The numbers that follow are not calculations or measurements: all are machine-learned estimates of what the specified method would give. Some random noise has been added.

Modelling the Cu_Ge substitutional defect and interstitial Al side by side in SiGe (F-43m) with ML-predicted HSE06, one finds that the binding energy (neutral pair relative to its separate neutral parts, positive if bound) is about 2.97 eV.
Estimated defect-pair binding energy for Ru on the Si sublattice adjacent to Br on the Ge sublattice in SiGe, ordered as zinc blende (the real alloy is random) (remark: all defects neutral) (ML-predicted HSE06): about 2.06 eV.
Within the ML-predicted HSE06 approximation, the association energy (energy released on pairing, with all species neutral) for the Sc_i defect in the first coordination shell of the W_i defect in SiGe, ordered as zinc blende (the real alloy is random) takes the value about 1.1 eV.
Based on ML-predicted HSE06, the stepwise interstitial binding energy for silicon containing an interstitial Ru atom attached to a dopant-vacancy complex of composition BiV (remark: all defects neutral) is estimated at about 2.6 eV.
The short answer is that the ML-predicted HSE06 total binding energy (energy released on assembling the neutral cluster from isolated neutral defects) for a complex of one vacancy and one Ge and one C on adjoining lattice sites in Si is 1.0 eV.
Going by ML-predicted HSE06, the total binding energy (fully separated minus clustered, neutral charge states throughout) for a vacancy whose nearest neighbours include one As and two P in silicon should be 4.9 eV.
Our ML-predicted HSE06 estimate of the defect-pair binding energy for a complex of Ca substituting for Ge and Ga at a site normally held by Si at nearest-neighbour separation in SiGe, ordered as zinc blende (the real alloy is random) (remark: all defects neutral) is 0.3 eV.
The ML-predicted HSE06 value of the pair binding energy (energy of the isolated neutral defects minus that of the neutral pair) for the B-on-Ge substitution in the first coordination shell of Ta at a site normally held by Ge in Ge is 1.46 eV.
Here the complex binding energy (sum of the two neutral formation energies minus that of the neutral pair) for the Ga_Ge substitutional defect directly beside substitutional Zr on the Ge site in SiGe (F-43m) is given by ML-predicted HSE06 as 0.45 eV.
If you need the neutral-state binding energy for the nearest-neighbour pair of C on a host lattice site and Ag at an interstitial site in Ge, ML-predicted HSE06 gives -0.27 eV.
As for a complex of the Ni interstitial and the Au_Ge substitutional defect at nearest-neighbour separation in SiGe (F-43m) (remark: all defects neutral), the pair binding energy with ML-predicted HSE06 comes out at 1.6 eV.
With ML-predicted HSE06, the defect-pair binding energy (all species neutral, positive for attraction) for an interstitial Fe atom directly beside an interstitial Hf atom in silicon is 1.5 eV.
For reference, the ML-predicted HSE06 capture energy (drop in energy on adding one neutral interstitial to the neutral cluster) for an interstitial O atom trapped by a single C2V defect in Si is 2.5 eV.
